Approximate values: calculated results with some random noise added.

In this work, the lowest energy found relative to the nearest pair (charge 0, 3.53 Å apart) for the N–P complex (N_O–P_Si) in α-quartz silica at the approximate r²SCAN level is about 1.26 eV.
The approximate r²SCAN lowest energy found relative to the nearest pair (charge -1, 3.74 Å apart) for Be on Ga's site next to P on N's site in wurtzite GaN (P63mc) (remark: Be_Ga–P_N can rearrange into a lower defect) is about 0.37 eV.
Next is the Al–F complex (Al_Zn–F_O) in wurtzite zinc oxide, where approximate r²SCAN puts the lowest energy found relative to the nearest pair (charge +2, 4.57 Å apart) at -0.48 eV.
For the Be–Te complex (Be_Ga–Te_As) in CuAu-I ordered GaInAs₂ (P4̄m2, no. 115, an ordered alloy), we find the approximate r²SCAN lowest energy found relative to the nearest pair (charge 0, 4.84 Å apart) to be 0.2 eV.
The lowest energy found relative to the nearest pair (charge 0, 3.83 Å apart) that approximate r²SCAN assigns to F on O's site next to Li on Be's site in wurtzite BeO (P63mc) is 0.6 eV.
The short answer is that the approximate r²SCAN lowest energy found relative to the nearest pair (charge +2, 5.02 Å apart) for the Hf–vacancy complex (Hf_Zr–V_O) in monoclinic zirconium dioxide (P2₁/c, no. 14) is 0.33 eV.
For the lowest energy found relative to the nearest pair (charge +1, 3.74 Å apart) of the Ca–F complex (Ca_Ga–F_N) in hexagonal gallium nitride, approximate r²SCAN yields about 1.22 eV.
This section concerns the As–Sb complex (As_Ge–Sb_Ge) in rutile germania (P4₂/mnm, no. 136), whose lowest energy found relative to the nearest pair (charge +2, 4.41 Å apart) in approximate r²SCAN is 0.0 eV.
For the N–vacancy complex (N_O–V_O) in rhombohedral perovskite LAO, approximate r²SCAN gives the lowest energy found relative to the nearest pair (charge +1, 4.56 Å apart) as about 0.41 eV.
For the lowest energy found relative to the nearest pair (charge 0, 4.31 Å apart) of the Ca–vacancy complex (Ca_Zr–V_O) in monoclinic zirconium dioxide (P2₁/c, no. 14), approximate r²SCAN yields 0.93 eV.
We consider B on Ga's site next to Se on As's site in zinc-blende GaAs (F-43m), for which the approximate r²SCAN lowest energy found relative to the nearest pair (charge +1, 4.7 Å apart) is -0.43 eV.
Within approximate r²SCAN, the lowest energy found relative to the nearest pair (charge -2, 4.5 Å apart) for the Ca–Cd complex (Ca_Ga–Cd_Ga) in alpha-gallium nitride comes to about -0.31 eV.
Checked the approximate r²SCAN lowest energy found relative to the nearest pair (charge -2, 6.13 Å apart) for the Be–Zn complex (Be_Ga–Zn_Ga) in cubic gallium antimonide and got about 0.04 eV.
Approximate r²SCAN puts the lowest energy found relative to the nearest pair (charge 0, 3.22 Å apart) for the F–Zn complex (F_O–Zn_Al) in α-aluminum oxide (R3̄c, no. 167) at 0.6 eV.
The predicted lowest energy found relative to the nearest pair (charge +2, 4.16 Å apart) for the Al–vacancy complex (Al_Sc–V_O) in cubic scandia (Ia3̄, no. 206), using approximate r²SCAN, is 0.75 eV.
